AlSnTaO6 (space group P321), Cl on O's site by ML-r2SCAN with HSE06 band edges (remark: further charges may be stable) → transition level above valence band (+1/0) 4.48 eV
amorphous Si32S68 by ML-r2SCAN+rVV10 (remark: a learned potential made the glass) → formation energy -0.61 eV/atom
a-SbLaO3/4H-SiC by ML-r2SCAN with hybrid band edges (remark: a learned potential made the glass; this method failed a lab check) → electron barrier -0.08 eV
Ca2Ga8Cu6PdPt4 (space group No. 12) by ML-DFT (r2SCAN) → mean linear thermal expansion at 300 K 14.3 ppm/K
Pt3Se (space group Immm) by ML-DFT (r2SCAN) → energy of formation 0.01 eV per atom
Hf6Ga2AgC3 (space group R-3m) by ML-DFT (PBEsol) → bulk modulus 148 GPa
NbS2/1L-ZrS2 junction by ML-r2SCAN+rVV10 with HSE06 band edges (remark: this method failed a lab check) → electron barrier 1.13 eV
Bi2GeS4(02-21) surface (space group No. 166) by ML-r2SCAN+rVV10 → surface energy 0.38 J/m²
amorphous Cu62Ta34Co4 by ML-DFT (r2SCAN) (remark: a learned potential made the glass) → formation energy 0.15 eV/atom
YScTi2NbVS10 (space group No. 38) by ML-r2SCAN+rVV10 → predicted band gap 0.06 eV
zirconium bismuth antimonide (Zr3BiSb5) (space group No. 160) by ML-hybrid DFT (HSE06) → predicted band gap 0.00 eV
CaBi2O4 (space group C2/m) by ML-hybrid DFT (HSE06) → electronic permittivity 4.59
Hf6Sn2B (space group P-62m) by ML-DFT (r2SCAN) → plasma frequency 3.17 eV
gallium aluminum phosphide (GaAlP2) (space group No. 115), Al vacancy diffusion, ion charge: 3, path: the easiest by ML-HSE06 on a learned potential's paths → migration barrier 1.93 eV
GeSnS4 (space group No. 82), S-on-Ge antisite (SGe), in the growth that favours it most by ML-r2SCAN with HSE06 band edges (remark: further charges may be stable) → formation energy with Fermi level in mid gap 2.12 eV
Y-Sr-In compound Y2Sr2In (space group No. 15) by ML-DFT (r2SCAN) → energy of formation -0.22 eV per atom
Ge (space group No. 166), dilute limit of Ir doping by ML-r2SCAN+rVV10 → heat of solution from its element 0.55 eV
Zn8Ga2BRu2Pt (space group No. 131) by ML-DFT (r2SCAN) → predicted band gap 0.00 eV
cobalt platinum oxide (CoPtO3) (space group No. 148), (0001) facet by ML-r2SCAN+U → surface energy 0.72 J/m²
Co(0001) on ZrSi2(111) (C49 structure) by ML-r2SCAN+rVV10 (remark: this method failed a lab check) → work of separation 3.45 J/m²
scandium gold germanide (ScAu2Ge) (space group No. 225) by ML-DFT (r2SCAN) → predicted band gap 0.00 eV
GaAsTe (space group No. 62) by ML-DFT (r2SCAN) → mean electron mass 0.270 electron masses
CaY2S4 (space group I-4m2) by ML-r2SCAN and r2SCAN+rVV10 → static permittivity 18.0
Li2SnSeS2 (space group No. 36) by ML-DFT (r2SCAN) → shear modulus 14.9 GPa